Predictions of a model fitted to DFT for possibly hypothetical materials (not simulated directly):

ML-r2SCAN run on Zr3IrN2O4 (#47) finished: estimated band gap Eg = 0.00 eV
ML-r²SCAN+U run on Cu3Al4O8 (P-1) finished: shear modulus = 79 GPa
ML-r²SCAN+rVV10 run on FeZr6Cl14 (#64) finished: electron band mass = 14.1 m_e
ML-HSE06 run on GaAlAs2 (#115), substitutional nickel impurity at the aluminum site (Ni_Al) (remark: further charges may be stable) finished: E(1+/0) - E_VBM = 0.01 eV
ML-r2SCAN run on Sr4VZnNiSO7 (P-1) finished: estimated band gap Eg = 0.65 eV
ML-r²SCAN+rVV10 run on Sr2AlGaHgSe6 (#2), evaluated at temperature T = 300 K finished: isotopically pure lattice thermal conductivity = 0.64 W m⁻¹ K⁻¹
ML-HSE06 run on B10H16O2 (#9) finished: estimated band gap Eg = 6.13 eV
ML-r2SCAN run on Hf3Pt3In2Tl (#44) finished: formation energy per atom = -0.82 eV/atom
ML-r2SCAN run on (1 0 1)-oriented La4ZrAs5 surface (#2) finished: *CO adsorption energy ΔE from r2SCAN = -0.93 eV
ML-HSE06 run on (2 1 1)-oriented CaGaFe4Ge2O12 surface (#2), from the bulk band edges finished: IP = 5.86 eV
ML-r2SCAN run on TaCrB (#63) finished: plasma energy = 3.64 eV
ML-r²SCAN+rVV10 run on thorium(IV) selenide (#164), neutral thorium monovacancy (V_Th), Th-rich finished: defect formation enthalpy ΔHf = 8.93 eV